Formula & Space group & Case & Theory & Valence band maximum below the vacuum level [eV] \\
\hline
Na$_{2}$MgTe$_{2}$(010) surface & P$\bar{1}$, #2 & from the bulk band edges & ML-HSE06 hybrid DFT & 5.21 \\